These calculated values have been blurred a little, so none is exact

Li_i diffusion in ZrO2 in P4_2/nmc (tetragonal, +1 charge state) was studied in approximate r²SCAN (remark: The r2SCAN search in the smaller supercell gave a path whose top lies 1.9 eV above this path's highest saddle in that same cell; r2SCAN's barrier changed by +1.64 eV from the smaller supercell to the larger, so it may not be converged in the cell's size; With this defect the whole of the smaller supercell can distort from the tetragonal structure, and fall in r2SCAN by 0.6 eV), where its E_m (3D) equals 1.74 eV.
Within approximate HSE06, the (S_As + S_As) complex in zincblende GaAs in F-43m is found to have a binding energy E_b (Fermi energy at the valence band edge, energy cost of separating the pair) of -0.33 eV.
Within approximate HSE06, the (Ti_Hf + Mg_Hf) complex in m-HfO2 (remark: Mg_Hf–Ti_Hf(-4) may not be converged) is found to have a binding energy E_b (Fermi energy at the conduction band edge, energy cost of separating the pair) of -0.01 eV.
Within approximate HSE06, N on O's site next to a vacancy of O in HfZrO4 in Pc (an ordered alloy) (remark: a level of N_O–v_O may be missing) is found to have a binding energy E_b ((N_O–V_O)′′ formed from N_O′ + V_O′, energy cost of separating the pair) of -0.05 eV.